Estimates, from a fitted model

For each compound: ML-estimated linear thermal expansivity [10⁻⁶/K]; ML-estimated Young modulus [GPa]
Mo<sub>0.53</sub>V<sub>0.47</sub>: 7.4 204
Li<sub>13</sub>Si<sub>3.92</sub>Sb<sub>0.08</sub> (Pbam): 27 57
Dy2BeS4: 9 85
ScCO3F: 8 101
NaDyS<sub>2</sub>O<sub>8</sub>: 14 73
K<sub>5</sub>TlO<sub>4</sub>: 25 40.5
Be<sub>0.44</sub>Cu<sub>0.56</sub>: 16 166
Na<sub>3</sub>YZn<sub>4</sub>Si<sub>2</sub>O<sub>11</sub>: 9 99